Rough figures, taken from calculations and perturbed at random.

Within approximate HSE06, the metastable (0/1+) level's depth below the conduction band minimum for Cd on Ga's site next to interstitial Ga in wurtzite GaN (P63mc) comes to about 0.87 eV.
If you need the unrelaxed work of separation for the ZrO2/PtY interface (remark: a learned potential made the glass), approximate r²SCAN gives 2.77 J/m2.
Our approximate r²SCAN estimate of the interfacial segregation energy relative to bulk GaAs for C in place of As at the interface of AlAs on GaAs(001) (0.78×10¹⁴ per cm²) is -0.50 eV.
Approximate HSE06 predicts the energy of the highest saddle point for an impurity jump for the Ca–vacancy pair moving on the Mg sublattice in rock-salt MgO (No. 225, doubly negative) to be 1.83 eV.
Note on a Si_Ga-Mg_Ga pair in ZB GaAs: pairing energy for neutral pair from neutral constituents (energy released on pairing) with approximate HSE06 is 1.88 eV.
Approximate HSE06 | a C_N-As_N pair in wurtzite GaN | pairing energy for As_N⁰ + C_N⁰ → (As_N-C_N)⁰ (energy released on pairing) | 0.45 eV
The approximate HSE06 number for the interfacial segregation energy relative to bulk GaP of interstitial hydrogen at the interface of GaP grown on (001)-oriented silicon (1.69 × 10¹⁴ atoms per square centimeter) is -0.4 eV.
For P replacing Ge or Si at the interface between Si0.5Ge0.5 and the Si(001) substrate (1.69 × 10¹⁴ atoms per square centimeter) (remark: the alloy is an ordered stand-in), the E(impurity in Si0.5Ge0.5) − E(impurity in Si) expected from approximate HSE06 is about 0.16 eV.
At the approximate HSE06 level, the (2-/1-) level relative to the valence band maximum for a B_Si-Al_Si pair in 4H-SiC is 0.52 eV.
The approximate HSE06 number for the pairing energy for E_F at the CBM (energy released on pairing) of a V_B-N_B pair in hexagonal BN (remark: the host may rearrange around N_B–v_B(-3); N_B–v_B(-3) may not be converged; the host may rearrange around N_B(-1); v_B(-3) may not be converged; v_B can rearrange into a lower defect) is about 0.9 eV.
For the grain boundary segregation free energy for rhodium in tantalum at 400 K, the approximate r²SCAN value is -0.3 eV.
The approximate HSE06 + SOC functional places the conduction band offset ΔE_c (positive if lower in InAs) for the InAs–In0.8125Al0.1875P0.625Sb0.375 heterointerface on a (001) GaSb substrate at about 0.70 eV.
Q: What is the approximate HSE06 energy barrier for three-dimensional migration for Ti migration by the vacancy mechanism in GaP (F-43m, zinc-blende, on Ga's site, paired with a vacancy of Ga, charge -2)? A: about 1.97 eV.
The table lists the approximate HSE06 (1+/2+) level's depth below the conduction band minimum for Fe on Ga's site next to interstitial Li in β-Ga2O3 (C2/m) as 4.05 eV.
The approximate HSE06 functional places the migration barrier E_m in the [1 0 0] direction for Sn_i diffusion in polar orthorhombic HfO2 (No. 29, net charge 0) at 1.3 eV.
Property: interfacial segregation energy relative to bulk GaP; system: interstitial fluorine at the interface of GaP grown on (001)-oriented silicon (1.69 × 10¹⁴ atoms per square centimeter); approximate r²SCAN value: about -0.59 eV.
In this work, the change in n-type Schottky barrier height for the Si/amorphous Co0.50Si0.50 interface (sample 2) with Sb in place of Si at site 3 of layer 1 (neighboring atoms: 4 Co and 2 Si) at the approximate HSE06 (Ansatz, unrelaxed, k points: 2, spin orbit: False) level is -0.29 eV.
At the approximate HSE06 level, the pairing energy for neutral pair from neutral constituents (energy released on pairing) for a V_O-As_Si pair in low quartz (SiO2) is about 2.63 eV.
